# Predictions of a model fitted to DFT for possibly hypothetical materials

| formula | space group | case | theory | remark | result |
|---|---|---|---|---|---|
| CuNb₂Si₂ | Cmcm | - | ML-r2SCAN meta-GGA | - | formation energy per atom -0.49 eV atom⁻¹ |
| (103) Co₂Pt₃ surface | I4/mmm | - | ML-r2SCAN meta-GGA | - | electron work function 4.96 eV |
| Ca₃ZnTe₄ | P4̄3m | - | ML-r²SCAN+rVV10 | without LO-TO splitting | top zone-centre optical mode 206 cm-1 |
| (101̄) Mo₄W₂C₅ surface | C2/m | - | ML-RPBE | - | energy of hydrogen adsorption with the revised Perdew–Burke–Ernzerhof (RPBE) functional -0.28 eV |
| In₂TeS₄ | I4/m | - | ML-HSEsol | - | formation energy per atom -0.46 eV atom⁻¹ |
| Y₅Sn₂In | I4/mcm | (In_Sn + Sn_In) defect complex, charge: 0 | ML-r2SCAN meta-GGA | - | formation energy of a pair of neighbouring anti-site defects 0.39 eV |
| KNa₇(C₂O₄)₄ | Cc | K monovacancy (V_K) | ML-HSE06 hybrid DFT | further charges may be stable | transition level ε(0/−1) measured from the VBM 0.94 eV |
| (0001) K₄Zr₃Se₆ surface | R3̄m | - | an ML model of the study of adsorption in HSE06+D4 (starting from r²SCAN+rVV10's structures) | - | E_ads(H) from HSE06+D4 -0.25 eV |